Estimates, from a fitted model

For each compound: ML-estimated elastic constant C11 [GPa]; ML-estimated Debye θ [K]; ML-estimated polycrystalline shear modulus [GPa]; ML-estimated enthalpy of formation ΔH_f [eV atom⁻¹]
Ca2YNiIr4O15 = 263, 400, 59, -1.7
Mo3Sb6.1Te0.9 = 183, 280, 63, -0.15
YNi$_{2}$B$_{2}$Nb = 319, 500, 100, -0.60
Fe0.57Co0.43 = 257, 470, 80, -0.11
NaGaSe$_{2}$ = 58, 210, 14, -1.0
HgH2 = 29.2, 130, 7.6, 0.26
CaSe$_{0.2}$Te$_{0.8}$ = 87, 260, 28, -2.0
LiNiBr$_{3}$ = 45.8, 180, 10, -1.1
thulium hafnate = 327, 460, 100, -3.8
Cu$_{0.996}$Fe$_{0.004}$O = 199, 330, 34, -0.79
K$_{3}$LiCr$_{2}$O$_{8}$ = 52, 310, 14, -2.1
SrZn(CO$_{3}$)$_{2}$ = 181, 440, 37, -2.1
BTiV = 369, 710, 130, -0.66
RhTiLa = 107, 190, 20, -0.58
TiW0.06N0.94 = 618, 790, 190, -1.7
C1 Fe2 Ge2 Tb1 = 242, 380, 70, -0.42